Surrogate-model predictions

We ran ML-predicted HSE06 on substitutional iron on the carbon sublattice paired with an extra, interstitial manganese atom in 4H-SiC (P63mc) (remark: shallow levels aren't counted) and found that its thermodynamic charge transition level (+1/0) from the valence band is 1.79 eV.

When Fe on the Zn site paired with a Zn vacancy in the -3 charge state in ZnSe (zinc-blende) is calculated with ML-estimated HSE06, the migration barrier is 1.26 eV.

We ran surrogate HSE06 on the Mg_Si-Cu_i pair in alpha-quartz SiO2 (P3221) and found that its binding energy of the pair in charge state +1 is 2.98 eV.

We ran surrogate HSE06 on substitutional N on the O site immediately neighbouring Zn substituting for Sc in bixbyite Sc2O3 and found that its reaction energy gain for N_O(-1) + Zn_Sc(-1) → N_O–Zn_Sc(-2) is -0.1 eV.

When Hf in interstitial configuration carrying total charge +2 in rutile TiO2 is calculated with ML-r2SCAN, the long-range migration barrier is 1.83 eV.

When the first-neighbour pair formed by a single Be atom replacing C and the Be-on-C substitution in diamond is calculated with ML-predicted HSE06, the binding energy, neutral complex from neutral partners is 4.23 eV.

When the Al_Zr-Na_Zr pair in monoclinic ZrO2 (P21/c) is calculated with ML-HSE06, the association energy for Al_Zr(-1) + Na_Zr(-3) → Al_Zr–Na_Zr(-4) is -0.04 eV.

When a vacancy on the aluminum site next to the aluminum vacancy in rhombohedral LaAlO3 is calculated with ML-estimated HSE06 (remark: shallow levels aren't counted), the thermodynamic charge transition level (-1/-2) from the valence band is 1.22 eV.

We ran ML-predicted HSE06 on the first-neighbour pair formed by P occupying one As site and Se at a site normally held by As in zinc-blende GaAs and found that its complex binding energy with E_F at the conduction band's bottom is -0.01 eV.

We ran ML-HSE06 on a lanthanum atom occupying a hafnium site paired with an oxygen atom at an interstitial site in monoclinic HfO2 (P21/c) (remark: shallow levels aren't counted) and found that its (+2/+1) level measured from the valence band maximum is 0.45 eV.

We ran surrogate HSE06 on Mg on La's site next to interstitial Cr in hexagonal La2O3 (P-3m1) (remark: shallow levels aren't counted) and found that its +5/+3 thermodynamic level (from VBM) is 0.55 eV.

When Si occupying one N site in the first coordination shell of a single In atom replacing Al in wurtzite AlN is calculated with ML-HSE06, the binding energy of the +2 complex is 0.54 eV.

When Y migration by the vacancy mechanism in ZnO (P63mc) (wurtzite, on Zn's site, paired with a vacancy of Zn, charge -1) is calculated with estimated r2SCAN, the migration barrier is 1.25 eV.

We ran ML-estimated r2SCAN on mobile interstitial Au in the 0 charge state in BN (F-43m) (zinc-blende) and found that its migration barrier is 1.26 eV.

We ran ML-predicted r2SCAN on Zn-site Ge with an adjacent Zn vacancy carrying total charge 0 in ZnTe (F-43m) (zinc-blende) and found that its hopping barrier for long-range diffusion is 1.69 eV.

We ran surrogate HSE06 on a Cr_i interstitial beside a Hf atom occupying a Ga site in beta-Ga2O3 (C2/m) (remark: shallow levels aren't counted) and found that its +4/+3 ionization level above the VBM is 1 eV.

When the nearest-neighbour configuration of Sb on the In sublattice and the H_i defect in bixbyite In2O3 (Ia-3) is calculated with estimated HSE06, the defect-pair binding energy for Sb_In(+2) + H_i(+1) + 2 e⁻ → Sb_In–H_i(+1) is -0.41 eV.

We ran ML-HSE06 on a K interstitial beside a C atom occupying a N site in wurtzite GaN (P63mc) (remark: shallow levels aren't counted) and found that its transition level above valence band (+1/0) is 0.38 eV.

We ran ML-estimated HSE06 on a complex of Ge substituting for Hf and substitutional Sc on the Si sublattice in hafnon, HfSiO4 and found that its binding energy of the pair in charge state -1 is 0.59 eV.

When the first-neighbour pair formed by one Sc atom in place of a host Mo atom and La at a site normally held by Mo in bulk 2H-MoS2 is calculated with ML-HSE06, the binding energy at E_F = the conduction band's bottom is -0.67 eV.

When a W_Ga substitution beside a cadmium atom occupying a gallium site in zinc-blende GaSb (F-43m) is calculated with surrogate HSE06, the binding energy for Cd_Ga(-1) + W_Ga(+1) → Cd_Ga–W_Ga(0) is 0.25 eV.

When a vanadium dopant on a Ge site adjacent to interstitial Fe in zinc-blende Si0.5Ge0.5 (F-43m, No. 216) (an ordered alloy) is calculated with surrogate HSE, the binding energy E_b (vanadium(Ge)⁺¹ + Fe(i)⁺¹ -> (vanadium(Ge)–Fe(i))⁺², positive means attraction) is 0.09 eV.

We ran estimated HSE06 on H at an interstitial site and the C_O substitutional defect on neighbouring sites in theta-Al2O3 (C2/m) and found that its pair binding energy for a Fermi level at the conduction band's bottom is -0.75 eV.

We ran ML-predicted HSE06 on Ba substituting for Zn next to substitutional N on the O sublattice in crystalline InGaZnO4, with Ga and Zn ordered in rows (remark: shallow levels aren't counted) and found that its thermodynamic +5/+4 level above the valence band is 0.51 eV.